A fitted model's guesses for known or invented materials

[ML-r²SCAN] monoclinic Na₃SiB₂O₆ (P2₁/c, #14): birefringence δ = 0.041
[ML-r²SCAN] Ca3Ga4O9 (Cmm2): maximum thickness-shear electromechanical coupling coefficient k² = 2.1 %
[ML-r2SCAN+rVV10] triclinic Ge₄H₄N₄O₈ (P1̄, #2): energy separation to the next conduction band = 1.51 eV
[ML-r2SCAN+rVV10] monoclinic La₃SnO (lanthanum tin oxide) (C2/m, #12): transverse sound velocity = 1.97 km s⁻¹
[ML-r²SCAN] La3YMg (C2/m): ωp,min = 1.83 eV
[ML-r²SCAN] orthorhombic intermetallic Mg₂TiNb₃Sn₆ (F222, #22): figure of merit ρ0λ = 32.4 ×10⁻¹⁶ Ω m²
[ML-r²SCAN] Cu4Ge3 (P-31m): saturation magnetisation μ_0M_s = 0.027 T
[ML-r2SCAN+rVV10] monoclinic LaThSc₄As₆ (lanthanum thorium scandium arsenide) (Cm, #8): real dielectric function ε1(633 nm) = 10.4